{"formula": "amorphous (Nb2O5)0.341(Ta2O5)0.174(TeO2)0.348(GeO2)0.136", "xc": "ML-r2SCAN with HSE06's shift", "remark": "a learned potential made the glass; this method failed a lab check", "predicted Tauc gap [eV]": 4.01}